Estimated by a model fitted to DFT

Calculations on YB12 (110) on top of RbH (110) with ML-predicted r²SCAN+rVV10 (remark: this method failed a lab check: work of separation) yield a work per unit area to separate the interface into two free surfaces of 1.13 J/m^2. With ML-predicted r²SCAN+rVV10, we obtain for PrMg (100) on top of LaMg (100) a work per unit area to separate the interface into two free surfaces of 1.83 J/m^2. Calculations on Gd2Sn2O7 (110) on top of NaO (10-10) with ML-predicted r²SCAN+rVV10 yield a work per unit area to separate the interface into two free surfaces of 1.28 J/m^2. With ML-predicted r²SCAN+rVV10, we obtain for Pt2Ge3 (001) on top of YSF (0001) (remark: this method failed a lab check: work of separation) a work per unit area to separate the interface into two free surfaces of 0.58 J/m^2. Calculations on TiRe (100) on top of Ru (0001) with ML-predicted r²SCAN+rVV10 yield a work per unit area to separate the interface into two free surfaces of 5.58 J/m^2. With ML-predicted r²SCAN+rVV10, we obtain for Nb(110) on RuO2(100) (rutile structure) (remark: this method has passed no lab check, and failed one on pairs that react) a reversible work per unit area to separate the interface into two free surfaces of 4.9 J/m^2. With ML-predicted r²SCAN+rVV10, we obtain for V3S (101) on top of InGaAs2 (100) [zincblende (110)] (remark: this method failed a lab check: work of separation) a work per unit area to separate the interface into two free surfaces of 2.25 J/m^2. With ML-predicted r²SCAN+rVV10, we obtain for NdZn (111) on top of LaZn5 (0001) a work per unit area to separate the interface into two free surfaces of 2.78 J/m^2. Calculations on cubic PbTiO3 (110) on top of Sm2O2Te (103) with ML-predicted r²SCAN+rVV10 yield a work per unit area to separate the interface into two free surfaces of 1.38 J/m^2. With ML-predicted r²SCAN+rVV10, we obtain for CuAu (110) on top of TaSb2 (001) a work per unit area to separate the interface into two free surfaces of 2.77 J/m^2. Calculations on Ti2C (111) on top of Ti3AlC2 (0001) with ML-predicted r²SCAN+rVV10 yield a work per unit area to separate the interface into two free surfaces of 5.25 J/m^2. With ML-predicted r²SCAN+rVV10, we obtain for Hf2Si (101) on top of CoSn2 (101) a work per unit area to separate the interface into two free surfaces of 2.89 J/m^2. With ML-predicted r²SCAN+rVV10, we obtain for C2/m Ni3Sn4(001) on Fd-3m SrPd2(100) a work per unit area to separate the interface into two free surfaces of 2.46 J/m^2. Calculations on FeB (001) on top of PtGe2 (101) with ML-predicted r²SCAN+rVV10 yield a work per unit area to separate the interface into two free surfaces of 2.61 J/m^2. Calculations on PtGe2 (110) on top of Ge (100) with ML-predicted r²SCAN+rVV10 (remark: this method failed a lab check: work of separation) yield a work per unit area to separate the interface into two free surfaces of 1.72 J/m^2. Calculations on a film of TiAl (101) on Y2SiO5 (−111) with ML-predicted r²SCAN+rVV10 (remark: this method failed a lab check: a work of adhesion's change between two substrates) yield a reversible work per unit area to separate the interface into two free surfaces of 1.47 J/m^2. Calculations on P6/mmm ZrB2(11-20) on R-3m CuAlO2(01-12) with ML-predicted r²SCAN+rVV10 (remark: this method failed a lab check: work of separation) yield a work per unit area to separate the interface into two free surfaces of 1.73 J/m^2. With ML-predicted r²SCAN+rVV10, we obtain for Cmcm ZrGe2(021) on Fddd TiGe2(111) a work per unit area to separate the interface into two free surfaces of 1.59 J/m^2. Calculations on Pm-3m NbIr3(111) on Fm-3m Pt(111) with ML-predicted r²SCAN+rVV10 yield a work per unit area to separate the interface into two free surfaces of 5.38 J/m^2. Calculations on Gd2BiO2 (101) on top of IrF3 (01-12) with ML-predicted r²SCAN+rVV10 (remark: this method failed a lab check: work of separation) yield a work per unit area to separate the interface into two free surfaces of 2.72 J/m^2. Calculations on α-W (111) on top of TiTe2 (0001) with ML-predicted r²SCAN+rVV10 yield a work per unit area to separate the interface into two free surfaces of 1.9 J/m^2. With ML-predicted r²SCAN+rVV10, we obtain for PtAl (111) on top of TlBiS2 (0001) (remark: this method failed a lab check: work of separation) a work per unit area to separate the interface into two free surfaces of 1.15 J/m^2. Calculations on TiH2 (101) on top of K (110) with ML-predicted r²SCAN+rVV10 yield a work per unit area to separate the interface into two free surfaces of 0.64 J/m^2. Calculations on R-3m MoB2(10-11) on Cmcm CaSO4(100) with ML-predicted r²SCAN+rVV10 (remark: this method failed a lab check: work of separation) yield a work per unit area to separate the interface into two free surfaces of 0.85 J/m^2.